Rough figures, taken from calculations and perturbed at random

Crystal	Symmetry	System	Functional	Result
polar orthorhombic hafnium(IV) oxide	Pca21	N–Sr defect pair (N_O–Sr_Hf)	approximate DFT-HSE06	(2+/+) thermodynamic transition level below the conduction band edge 4.16 eV
4H-SiC	P63mc	C on Si's site next to Mg on Si's site	approximate DFT-HSE06	binding energy (C_Si^{×} + Mg_Si′ -> (C_Si–Mg_Si)′, > 0 is attractive) 0.44 eV